Ti11Ni4 (space group #88); ML-DFT (r2SCAN); bulk modulus K: 138 GPa
RaGa2Sb2O7 (space group #155), O_Ra defect, in the growth regime where the defect forms most readily; ML-r2SCAN with HSE06 band edges (remark: further charges may be stable); formation energy with the Fermi level at midgap: 3.80 eV